Estimated by a model fitted to DFT

Crystal; Functional; Remark; Interfacial work of separation [J/m²]
Ba(110) bonded to NbN(001); ML-predicted r²SCAN+rVV10; this method has passed no lab check, and failed one on pairs that react; 1.11
Fm-3m Ir2P(100) on I4/mcm Ta2B(001); ML-predicted r²SCAN+rVV10; -; 7.14
orthorhombic HfGe2(010)/cubic LaZn(100) junction; ML-predicted r²SCAN+rVV10; -; 3.06
monoclinic Co2Al9(001)/hexagonal Ru(10-10) junction; ML-predicted r²SCAN+rVV10; -; 4.76
tetragonal TiAl(001)/orthorhombic Te2SO7(010) junction; ML-predicted r²SCAN+rVV10; this method failed a lab check: work of separation; 1.3
Pm-3m TiRe(110) on Fd-3m ZrW2(110); ML-predicted r²SCAN+rVV10; -; 5.55
tetragonal Mo2B(001)/tetragonal Hf5Te4(110) junction; ML-predicted r²SCAN+rVV10; -; 2.25
Fd-3m PrMg2(111) on Fm-3m TaC(100); ML-predicted r²SCAN+rVV10; -; 2.23
cubic VN(100)/tetragonal NbPd3(112) junction; ML-predicted r²SCAN+rVV10; -; 2.37
hexagonal Ti(0001)/cubic Nb(100) junction; ML-predicted r²SCAN+rVV10; -; 4.23
cubic RuAl(110)/cubic ScF3(110) junction; ML-predicted r²SCAN+rVV10; this method failed a lab check: work of separation; 0.57
orthorhombic Cu3Al(100)/orthorhombic Ag2SeO4(001) junction; ML-predicted r²SCAN+rVV10; this method failed a lab check: work of separation; 2
I4/mmm In(110) on P-3m1 Ni2In3(01-11); ML-predicted r²SCAN+rVV10; -; 1.61
monoclinic Li3TaO4(001)/orthorhombic Pb2OClF(010) junction; ML-predicted r²SCAN+rVV10; -; 0.42
trigonal AgScSe2(0001)/trigonal MgBe2N2(0001) junction; ML-predicted r²SCAN+rVV10; -; 0.78
Fm-3m Co(111) on P-62m Pt2Ge(10-10); ML-predicted r²SCAN+rVV10; -; 3.72
triclinic CaGe2O5(010)/tetragonal SnO(001) junction; ML-predicted r²SCAN+rVV10; -; 0.41
Fm-3m ThP(100) on P-3m1 CaMg2Bi2(0001); ML-predicted r²SCAN+rVV10; this method failed a lab check: work of separation; 1.2
orthorhombic Pd7Se4(100)/tetragonal TiGa3(112) junction; ML-predicted r²SCAN+rVV10; -; 2.64
Tl(0001) bonded to MoO2(100); ML-predicted r²SCAN+rVV10; this method has passed no lab check, and failed one on pairs that react; 0.74
cubic LaZn(110)/hexagonal ZrNi3(0001) junction; ML-predicted r²SCAN+rVV10; -; 2.95
cubic Th(100)/monoclinic Nb2O5(111) junction; ML-predicted r²SCAN+rVV10; this method failed a lab check: work of separation; 2.93
tetragonal TaNi2(112)/cubic Pt(111) junction; ML-predicted r²SCAN+rVV10; -; 5.5
W(111) [Pm-3n]/cubic Co2MnSi(111) junction; ML-predicted r²SCAN+rVV10; -; 6.25